- amorphous Sb70Ti30 oxide: an ML model of a learned potential volumetric mass density 4.39 g/cm^3
- In0.3125Al0.3125Ga0.375As/In0.375Ga0.625P on GaAs(110): ML-HSE06 + spin-orbit coupling (remark: this method failed a lab check) conduction-band edge of In0.375Ga0.625P above that of In0.3125Al0.3125Ga0.375As 0.13 eV
- LaTeS (Cc): ML-r2SCAN shear modulus 27.4 GPa
- (100)-oriented Nb4PdSr23O32 surface (Cm): ML-r2SCAN valence band maximum below the vacuum level 2.49 eV
- Si1−xGex (x = 0.875)/InxGa1−xAs (x = 0.625) heterojunction, strained to GaAs (001): ML-HSE06 + spin-orbit coupling (remark: this method failed a lab check) valence-band edge of Si0.125Ge0.875 above that of In0.625Ga0.375As 0.24 eV
- cobalt (Fm-3m), dilute limit of Ag doping: ML-r2SCAN E_sol relative to the pure solute element 1.72 eV
- Al2Sr4O7 (P2_1/c), neutral point defect Vac_Al, Al-rich: ML-r2SCAN formation energy E_f 10.92 eV
- (100)-oriented SnCdCu2Te2S2 surface (C2): ML-r2SCAN+rVV10 valence band maximum below the vacuum level 4.92 eV
- HfSiS contact to monolayer ZrNCl: ML-r2SCAN+rVV10 with HSE06 band edges (remark: this method failed a lab check) Schottky barrier Φn 0.30 eV
- ScB12(110) (Fm-3m)/CrSi2(10-10) (P6_222) interface: ML-r2SCAN+rVV10 with HSE06 band edges (remark: this method failed a lab check) Schottky barrier Φn 1.08 eV
- TaMgLaSrO6 (Pc), point defect N_O: ML-DD-RSH-CAM (remark: further charges may be stable) ε(+1/0) − Ev 2.64 eV
- GaSiAsO5 (P21): ML-r2SCAN+rVV10 predicted band gap 4.53 eV
- amorphous Ga39Ge11Te32Se18: ML-r2SCAN+rVV10 (remark: a learned potential made the glass) energy of formation ΔEf -0.31 eV per atom
- (11-2)-oriented ordered Sn0.5Ge0.5SbO3 surface (P2_1/c): ML-r2SCAN valence band maximum below the vacuum level 5.55 eV
- SnBeSeS (R3m): ML-r2SCAN (remark: without LO-TO splitting) top zone-centre optical mode 561 cm-1
- Ti3Rb3P7Se25 (P6_3), neutral point defect Vac_Se, Se-rich: ML-r2SCAN+rVV10 formation energy E_f 0.67 eV